| compound | symmetry | theory | interband imaginary permittivity ε″ at 3 eV |
|---|---|---|---|
| Ag6Mg | R-3m | ML-r2SCAN meta-GGA | 2.13 |
| GeLaPtSe₃ | Cmcm | ML-r2SCAN+rVV10 | 11.4 |
| Hf₂Zr₆In₃AgPt₁₂ | P1 | ML-r2SCAN meta-GGA | 15.2 |
| CaRh₃Sn₂ | Imma | ML-r2SCAN meta-GGA | 8.2 |
| LuAg₃ | Pmc2₁ | ML-r2SCAN meta-GGA | 6.30 |
| ScZr₂Zn₆ | P6/mmm | ML-r2SCAN meta-GGA | 9.4 |
| Mg₆ZrNb₂Sn₃Pt₃ | Cm | ML-r2SCAN meta-GGA | 15.7 |
| RhGa₂Sn | I4̄2m | ML-r2SCAN meta-GGA | 18.1 |